ML-r2SCAN with HSE06 band edges gives H_i in triclinic Sr2BiV3O11 (No. 2) (remark: further charges may be stable) a (+1/0) donor level above the valence band of 2.71 eV. ML-r2SCAN predicts that a neutral O vacancy in Cd2ScNbO6 (P21/c) (O-rich) has an E_f of 4.86 eV. ML-r2SCAN+rVV10 gives C8H10Mn3F8O10 (P21/c) a shear elastic modulus of 12.4 GPa. ML-r2SCAN+D3 gives amorphous As49Sb6Se39S6 (remark: a learned potential made the glass) a predicted bandgap without tail states of 1.57 eV. an ML model of a dielectric-dependent hybrid + spin-orbit coupling gives the β-(Al0.75In0.25)2O3–β-(Al0.375Ga0.625)2O3 heterointerface on β-Al0.75Ga1.25O3(−201) (remark: this method failed a lab check) an E_v(β-Al1.5In0.5O3) - E_v(β-Al0.75Ga1.25O3) of 0.15 eV. ML-r2SCAN gives orthorhombic La2Pd5Zn4 (110) (No. 69) a work function Φ of 3.54 eV. ML-r2SCAN predicts that tetragonal MnNi4Zn3 (No. 123) has a plasma energy of 5.02 eV. ML-r2SCAN predicts that Fe/Cu site exchange in monoclinic TiFe2CuGe6 (No. 11) (charge: 0) has an antisite pair formation energy (nearby sites) of 0.49 eV. ML-r2SCAN predicts that cubic Ca2EuSbO6 (No. 225) has an effective mass of holes of 2.63 m0. ML-HSE06 gives BaWNBr5 (Pmn21) an ε_∞ of 4.15. ML-r2SCAN with HSE06 band edges gives S_i in rhombohedral ordered BeTe0.25S0.75 (No. 160) (in the growth that favours it most) (remark: further charges may be stable) a defect formation enthalpy with the Fermi energy at midgap of 3.61 eV. ML-r2SCAN gives rhombohedral Ir3Ac2SeS (0001) (No. 160) an E_surf of 0.63 J m-2. ML-r2SCAN+rVV10 predicts that PbMg2Cl6 (P-31m) has a shear elastic modulus of 15.3 GPa. ML-HSE06 on a learned potential's paths gives diffusion of interstitial P in cubic IrPS (No. 198) (ion charge: 2, path: the easiest) a migration barrier E_m of 1.46 eV. ML-r2SCAN+U predicts that monoclinic SrCa3Ni4(SO4)8 (150) (No. 5) has an E_surf of 0.58 J m-2. ML-r2SCAN gives amorphous 91Al2O3-9Sc2O3 (mol%) (remark: a learned potential made the glass) a formation energy of -3.16 eV per atom.